Estimated by a model fitted to DFT

[surrogate r2SCAN] SiC (P63mc), oxygen hopping via vacancies, 4H, on C's site, paired with a vacancy of C, charge -1: activation energy for migration = 3.24 eV